Surrogate-model predictions

Calculations on substitutional Sr on the Hf sublattice paired with a C interstitial in Hf0.5Zr0.5O2 in hafnia's polar orthorhombic form, with Hf and Zr in alternate (001) planes with ML-predicted HSE06 yield an association energy for Sr_Hf(-2) + C_i(0) → Sr_Hf–C_i(-2) of 0.59 eV. With ML-HSE06, we obtain for the Cu_Hf-La_Hf complex in monoclinic HfO2 (P21/c) a binding energy (positive if they attract) (between neutral defects) of 1.47 eV. With surrogate HSE06, we obtain for a complex of N substituting for Si and a single Ga atom replacing Si at nearest-neighbour separation in 4H-SiC (P63mc) a binding energy with pair and constituents neutral of 2.48 eV. With surrogate HSE06, we obtain for interstitial Li in the first coordination shell of the F interstitial in zinc-blende GaSb a reaction energy gain for F_i(-1) + Li_i(+1) → F_i–Li_i(0) of 0.46 eV. With ML-HSE06, we obtain for one Ag atom in place of a host Zn atom adjacent to Y substituting for Zn in wurtzite ZnO (P63mc) a binding energy (positive if they attract) (Ag_Zn(-1) + Y_Zn(+1) → Ag_Zn–Y_Zn(0)) of 0.55 eV. Calculations on the S-on-N substitution and a vacancy on the Ga sublattice on neighbouring sites in wurtzite GaN with ML-HSE06 yield a pair binding energy (S_N(+1) + v_Ga(-2) → S_N–v_Ga(-1)) of 2.58 eV. With ML-predicted HSE06, we obtain for Hf on Si's site next to Li on Si's site in low quartz (SiO2) a binding energy for Hf_Si(0) + Li_Si(0) → Hf_Si–Li_Si(0) of 1.72 eV. Calculations on the 1NN complex of one H atom in an interstitial position with a single Mn interstitial in diamond cubic Si (Fd-3m) with ML-predicted HSE06 yield a pair binding energy for a Fermi level at mid-gap of 1.55 eV. Calculations on a nearest-neighbor pair of an extra, interstitial beryllium atom and tin on the gallium site in zinc-blende GaAs with estimated HSE06 yield an energy released by the reaction Sn_Ga(+1) + Be_i(0) → Sn_Ga–Be_i(+1) of 0.22 eV. Calculations on the first-neighbour pair formed by a single La atom replacing Hf and the H_i defect in hafnon, HfSiO4 with ML-estimated HSE06 yield a binding energy evaluated at the valence band's top of -0.11 eV. Calculations on substitutional lithium on the silicon sublattice next to oxygen in place of one silicon atom in Si2N2O (Cmc21) with ML-HSE06 yield a binding energy (Fermi level at mid-gap) of 1.93 eV. Calculations on a complex of an Y_Al substitution and an Al atom at an interstitial site in α-Al2O3 with ML-estimated HSE06 yield an energy gain upon Y_Al(0) + Al_i(+1) → Y_Al–Al_i(+1) of 0.69 eV. Calculations on one Fe atom in place of a host In atom and the S-on-O substitution on neighbouring sites in bixbyite In2O3 with ML-estimated HSE06 yield a binding energy when E_F lies at the conduction band's bottom of 0.51 eV. With estimated HSE06, we obtain for the Se_N-Sn_B complex in h-BN (P63/mmc) an association energy for Se_N(0) + Sn_B(-1) → Se_N–Sn_B(-1) of 1.6 eV. With estimated HSE06, we obtain for a complex of As occupying one Si site and one Na atom in an interstitial position at nearest-neighbour separation in zinc-blende SiGe (F-43m) (an ordered alloy) a neutral-state association energy of 0.16 eV. Calculations on a single N interstitial immediately neighbouring a single Sb atom replacing Ge in germanium with surrogate HSE06 yield a binding energy for all-neutral constituents of 0.77 eV. Calculations on a complex of Mg occupying one Sn site and P occupying one O site at nearest-neighbour separation in rutile SnO2 with ML-estimated HSE06 yield a stabilization energy of the pair in Mg_Sn(-2) + P_O(+5) → Mg_Sn–P_O(+3) of 4.81 eV. With ML-estimated HSE06, we obtain for the nearest-neighbour configuration of Fe at an interstitial site and Sc on the Ti sublattice in rutile TiO2 (P42/mnm) a fixed-charge binding energy (q = +2) of 0.35 eV. With ML-predicted HSE06, we obtain for interstitial Cu next to interstitial Ga in beta-Ga2O3 (C2/m) a neutral binding energy of 1.21 eV. With ML-HSE06, we obtain for the nearest-neighbour configuration of one C atom in place of a host O atom and Sc on the Be sublattice in wurtzite BeO a binding energy of the pair in charge state +4 of -0.89 eV. With ML-predicted HSE06, we obtain for a manganese atom occupying a zinc site next to zirconium on the indium site in InGaZnO4 (P2/m) (an ordered alloy) an equilibrium binding energy at the valence band's top of -0.56 eV. Calculations on an Ag_Si substitution next to an O_i interstitial in beta-Si3N4 (P63/m) with ML-HSE06 yield an equilibrium binding energy at the conduction band's bottom of -1.62 eV. With surrogate HSE06, we obtain for Be on La's site next to Br on O's site in hexagonal La2O3 a binding energy of the complex formed via Be_La(+2) + Br_O(+1) → Be_La–Br_O(+3) of 1.4 eV. Calculations on the N_S-Ni_i complex in zinc-blende ZnS with ML-predicted HSE06 yield a charge-conserving binding energy for N_S(-1) + Ni_i(+2) → N_S–Ni_i(+1) of 1.55 eV. With estimated HSE06, we obtain for Ge on Mg's site next to interstitial N in MgO (Fm-3m) a binding energy for E_F pinned at the conduction band's bottom of 0.1 eV. With ML-HSE06, we obtain for Ta on Al's site next to interstitial O in 2H-AlN a binding energy evaluated at the conduction band's bottom of 0.77 eV. With estimated HSE06, we obtain for P at a site normally held by S and In at a site normally held by Mo on neighbouring sites in 2H-MoS2 (P63/mmc) a binding energy with the Fermi level at mid-gap of -0.62 eV. Calculations on Mg on Ge's site next to Y on Ge's site in quartz-type GeO2 with ML-predicted HSE06 yield an energy gain upon Mg_Ge(0) + Y_Ge(+1) → Mg_Ge–Y_Ge(+1) of 2.65 eV. With ML-estimated HSE06, we obtain for Ta in place of one Sr atom next to a Co_i interstitial in tetragonal SrTiO3 (I4/mcm) an equilibrium binding energy at the host's own trapped hole's level of 0.14 eV. Calculations on a complex of Hf substituting for B and the B monovacancy at nearest-neighbour separation in zinc-blende BAs with estimated HSE06 yield an energy gain upon Hf_B(+1) + v_B(-2) → Hf_B–v_B(-1) of 1.7 eV. Calculations on Na occupying one In site paired with substitutional Se on the P site at nearest-neighbour distance in zinc-blende InP (F-43m) with ML-HSE06 yield a fixed-charge binding energy for Na_In(-2) + Se_P(+1) → Na_In–Se_P(-1) of 1.01 eV. Calculations on the Na_Ga-V_In complex in In0.5Ga0.5As, with In and Ga in alternate (001) planes (the real alloy is mostly random) with ML-estimated HSE06 yield a binding energy (positive if they attract) (between neutral defects) of 1.36 eV.